Properties predicted by machine learning for real and hypothetical materials

Within ML-r²SCAN, AlTaO$_{4}$ (aluminum tantalate) [P2/c, monoclinic] is found to have an average LTC at 300 K excluding isotope scattering, from r2SCAN Boltzmann transport calculations of 11.6 W m⁻¹ K⁻¹. CrMoN$_{4}$ [P2/c, monoclinic] was studied in ML-r²SCAN, where its modulus of rigidity equals 172 GPa. Within ML-r2SCAN+rVV10, from the Fermi surface, Ti7Sn4 [C2/m] is found to have an average plasma frequency ω$_{p}$ of 1.55 eV. Within ML-r²SCAN, a Tl/CdS (000$\bar{1}$) stack is found to have an interfacial energy σ of 0.12 J/m^2. Within ML-r²SCAN, Zn$_{19}$Zr$_{19}$TaN$_{40}$ [Cm, monoclinic] is found to have a modulus of rigidity of 83 GPa. Within ML-r²SCAN, K$_{5}$MoSbSe$_{8}$ [C2, monoclinic] is found to have a formation energy from the elements of -0.95 eV atom⁻¹. Al$_{0.25}$In$_{0.75}$As/Ga$_{0.6875}$Al$_{0.3125}$As, strained to Si (110) was studied in ML-HSE06 + SOC (remark: this method failed a lab check), where its valence band lineup (In$_{0.75}$Al$_{0.25}$As measured from Al$_{0.3125}$Ga$_{0.6875}$As) equals 0.36 eV. The (110) face of SiSe$_{2}$ (silicon diselenide) [I$\bar{4}$2d, tetragonal] (from the bulk band edges) was studied in ML-HSE, where its ionisation energy equals 7.25 eV. Within ML-r2SCAN+rVV10, La4SbAs2S [I4/mmm] is found to have a free-carrier plasma frequency of 3.29 eV. ordered Al$_{1.5}$Ga$_{1.5}$Cd$_{5}$ [Cmmm, orthorhombic] was studied in ML-r²SCAN, where its free-carrier plasma frequency equals 6.27 eV. The point defect N$_{\mathrm{P}}$ in Si$_{3}$P$_{4}$ [P$\bar{4}$3m, cubic] was studied in ML-HSE (remark: further charges may be stable), where its trap level E$_{t}$ − E$_{v}$ (0/-) equals 1.26 eV. Within ML-r2SCAN+rVV10, Ca4P2I [R-3m] is found to have a B$_{0}$ of 30.1 GPa. Within ML-r2SCAN+rVV10, amorphous 26.6P$_{2}$O$_{5}$–44.3TiO$_{2}$–29.1ZnO (mol%) (remark: a learned potential made the glass) is found to have a formation energy per atom (E$_{form}$) of -2.65 eV atom⁻¹. Within ML-r2SCAN+rVV10, I4/m XeIF7(001) on P4mm PbTiO3(100) (remark: this method failed a lab check) is found to have a work per unit area to separate the interface into two free surfaces of 0.36 J/m^2. Within ML-r2SCAN+rVV10 with HSE06 band edges, K$_{2}$S$_{3}$ (110) with a ScF$_{3}$ (110) overlayer, fit 2 is found to have a valence band lineup (ScF$_{3}$ measured from K$_{2}$S$_{3}$) of -5.91 eV. Within ML-HSE, NiPd$_{3}$Se$_{4}$ [P4/mmm, tetragonal] is found to have an estimated E$_{gap}$ of 0.00 eV. Within ML-r²SCAN, a Pt$_{3}$Sn/Si (111) stack, with segregated H is found to have an interfacial energy σ of -0.96 J/m^2. Mo (110) deposited on SrSb$_{2}$O$_{6}$ (10$\bar{1}$2) was studied in ML-r2SCAN+rVV10 (remark: this method failed a lab check), where its work per unit area to separate the interface into two free surfaces equals 2.91 J/m^2. amorphous Ti0.8Al0.2O1.9 on Si was studied in ML-r2SCAN with hybrid band edges (remark: a learned potential made the glass; this method failed a lab check), where its conduction-edge offset (barrier for electrons) equals 0.17 eV. Within ML-r2SCAN with HSE06 band edges, the point defect Sn$_{\mathrm{Cu}}$ in ordered Sn$_{0.5}$Ge$_{0.5}$CuS$_{2}$ [P3$_{1}$21, trigonal] (growth conditions giving the lowest defect formation energy) (remark: further charges may be stable) is found to have a defect formation energy E^f for a mid-gap Fermi level of 1.49 eV. Within ML-r²SCAN, Ti$_{11}$GeC$_{4}$N$_{9}$ [R$\bar{3}$m, rhombohedral] is found to have an electron-phonon resistivity at 300 K of 43.8 μΩ-cm. The point defect Al$_{\mathrm{Ti}}$ in BaTi$_{5}$O$_{11}$ (barium pentatitanate) [P2$_{1}$/c, monoclinic] was studied in an ML model of the study of a defect (r2SCAN, against HSE06's band edges) (remark: further charges may be stable), where its formation energy of the defect with the Fermi level at mid-gap, under growth conditions that favour it equals 0.47 eV. Within ML-r²SCAN, Zr$_{2}$Ti$_{3}$Rh [R$\bar{3}$m, rhombohedral] is found to have an estimated E$_{gap}$ of 0.00 eV. TlTaO$_{3}$ [P$\bar{1}$, triclinic] was studied in ML-HSE, where its ion-clamped dielectric constant equals 4.58. YLu$_{0.75}$Al$_{0.25}$O$_{3}$/KNbO$_{3}$, strained to SrTiO$_{3}$ (001) was studied in an ML model of a dielectric-dependent hybrid + SOC (remark: this method failed a lab check), where its conduction band lineup (KNbO$_{3}$ measured from YAl$_{0.25}$Lu$_{0.75}$O$_{3}$) equals -3.81 eV. Within ML-r²SCAN, a ScGa$_{3}$/Ga$_{2}$AsP (001) stack is found to have an interfacial energy σ of 0.39 J/m^2. Within ML-r²SCAN, a Ge$_{3}$Ir$_{3}$Se$_{2}$O(010) slab [P$\bar{1}$, triclinic] (from the bulk band edges) is found to have an ionisation energy of 5.40 eV. Within ML-r²SCAN, an AlPdB(11$\bar{2}$1) slab [P$\bar{6}$2m, hexagonal] is found to have a NH$_{3}$ adsorption energy using the regularized-restored SCAN (r²SCAN) functional of -1.14 eV. C$_{11}$H$_{14}$ClNO$_{3}$S [P$\bar{1}$, triclinic] was studied in ML-r2SCAN+rVV10, where its m$_{h}$ equals 11.0 m_0. a Bi$_{4}$As$_{2}$Se$_{3}$(01$\bar{1}$2) slab [P$\bar{3}$m1, trigonal] (from the bulk band edges) was studied in ML-r2SCAN+rVV10, where its ionisation energy equals 4.84 eV. Within ML-r2SCAN+rVV10, a Mg$_{2}$Be$_{3}$Se$_{4}$S(101) slab [P2$_{1}$, monoclinic] is found to have an ionisation energy of 6.45 eV. Ba6Sb3P [P21/c] was studied in ML-r2SCAN+rVV10, where its m$_{h}$ equals 3.13 m_0.